At the ML-r2SCAN+rVV10 level, KNa8Zn14WS11 (Cc, #9) shows a vibrational free energy F_vib at T = 100 K of 27 meV/atom.